Predictions of a model fitted to DFT (not first-principles results).

Crystal	Space group	Case	Method	Remark	Result
Sn(SCN)$_2$ (tin dithiocyanate)	P$\bar{1}$	(2$\bar{1}$0) slab	ML-r²SCAN+rVV10	-	ionization energy 6.17 eV
Ba$_8$Ru$_5$O$_{24}$ (barium ruthenium oxide)	P4$_2$/mnm	-	ML-r2SCAN meta-GGA	-	estimated band gap 0.00 eV
ordered V$_2$In$_{0.5}$Ga$_{0.5}$C	P$\bar{6}$m2	(0001) slab	ML-RPBE	-	adsorption energy of H by RPBE -0.97 eV
junction between Si$_{0.4375}$Ge$_{0.53125}$Sn$_{0.03125}$ and Si$_{1-x}$Ge$_x$ (x = 0.34375) grown on Si$_{0.25}$Ge$_{0.75}$(001)	-	-	ML-HSE06 with spin–orbit coupling	this method failed a lab check	hole barrier from the first layer into the second 0.13 eV
La$_2$CuNiO$_5$ (lanthanum copper nickel oxide)	P2/c	-	ML-r²SCAN+U	-	estimated band gap 1.26 eV
K3CeAc3S8	R-3m	-	ML-r²SCAN+rVV10	-	hole mass 2.44 m_e
junction between Al$_{0.25}$Ga$_{0.75}$As$_{0.125}$P$_{0.875}$ and Al$_{0.25}$Ga$_{0.75}$As$_{0.375}$Sb$_{0.625}$ grown on GaSb(110)	-	-	ML-HSE06 with spin–orbit coupling	this method failed a lab check	electron barrier from the first layer into the second 0.45 eV
Rb2PdS2	P61	-	ML-r2SCAN meta-GGA	-	mean lattice thermal conductivity with one isotope of each element at 300 K by the Boltzmann equation in r2SCAN 2.01 W/(m K)
La in Ti at 600 K	-	-	ML-r2SCAN meta-GGA	-	free energy of segregation to grain boundaries -0.44 eV
GdB2 on SiGe(110)	-	-	ML-r²SCAN with HSE06 band edges	this method failed a lab check; 4f levels left out	electron barrier 0.67 eV
film of crystalline zirconium carbide on a-ZrO$_2$	-	-	ML-r2SCAN meta-GGA	a learned potential made the glass; this method failed a lab check	effective work function 4.39 eV
BaSi$_6$/6H-SiC(0001)	-	-	ML-r2SCAN meta-GGA	-	interface energy 1.24 J/m²
As2O5	Pmmn	-	ML-r²SCAN+rVV10	-	mean lattice thermal conductivity with one isotope of each element at 300 K by the Boltzmann equation in r2SCAN 10.3 W/(m K)
Tl3NS3	R3m	S vacancy, in the growth that favours it most	ML-r²SCAN+rVV10 with HSE06 band edges	further charges may be stable	formation energy with Fermi level in mid gap 0.68 eV
BiLu$_{0.25}$Al$_{0.75}$O$_{3}$/KTaO$_{3}$ heterostructure, pseudomorphic on K$_{0.5}$Ag$_{0.5}$TaO$_{3}$(001)	-	-	an ML model of a dielectric-dependent hybrid with spin–orbit coupling	this method failed a lab check	hole barrier from the first layer into the second 0.56 eV
KAgS$_2$O$_8$	P2$_1$2$_1$2$_1$	-	ML-r²SCAN+U	-	hole mass 8.7 m_e
C16H12BrClO2S	P-1	-	ML-r2SCAN meta-GGA	-	estimated band gap 3.23 eV
La$_3$MgRh$_4$ intermetallic	C2	-	ML-r2SCAN meta-GGA	-	plasma frequency 2.62 eV
LaPt$_2$Al$_3$ intermetallic	P6/mmm	(30$\bar{3}$1) slab	ML-RPBE	-	surface energy 1.21 J/m2
ordered AlInZn$_2$Te$_{0.5}$S$_{4.5}$	I$\bar{4}$	-	ML-HSE06 hybrid DFT	-	electronic permittivity 5.39
LiB12	R-3m	(10-11) surface	ML-RPBE	-	adsorption energy of OH by RPBE -1.42 eV
PuCeLi$_2$Na$_2$S$_6$	P$\bar{1}$	-	ML-r2SCAN meta-GGA	-	hole mass 3.6 m_e
Tl$_2$Ni(SO$_4$)$_2$·6H$_2$O	P2$_1$/c	-	ML-r2SCAN meta-GGA	-	shear modulus 9.6 GPa
gallium oxide (01$\bar{1}$2) (R$\bar{3}$c)/aluminum nitride (10$\bar{1}$0) (P6$_3$mc) heterojunction	-	-	ML-r²SCAN+rVV10 with HSE06 band edges	-	valence offset (film less substrate) -1.15 eV
BaZn$_3$Ge$_2$ (barium zinc germanide)	C2/m	(312) slab	ML-r2SCAN meta-GGA	-	surface energy 0.69 J/m2
La4Ra2P	C2/m	-	ML-r2SCAN meta-GGA	-	bulk modulus 18.4 GPa
La$_7$SbP$_5$	Cmcm	-	ML-r²SCAN+rVV10	-	energy of formation -1.68 eV/atom
amorphous Mo oxynitride with 73% N	-	-	ML-r²SCAN+rVV10	a learned potential made the glass	formation energy -0.88 eV/atom
amorphous Si84Ta16 oxide	-	-	ML-r2SCAN meta-GGA	a learned potential made the glass	static dielectric constant 4.98
Ag$_2$Eu$_3$NaRb$_6$Cl$_{18}$	Pc	-	ML-r²SCAN+rVV10	-	estimated band gap 0.00 eV
a-Sb$_2$O$_5$/monolayer molybdenum diselenide gate stack	-	-	ML-r²SCAN with hybrid band edges	a learned potential made the glass; this method failed a lab check	electron barrier -1.33 eV
Ti$_7$Mg$_3$MnSiO$_{16}$	P1	-	ML-r²SCAN+U	-	estimated band gap 0.90 eV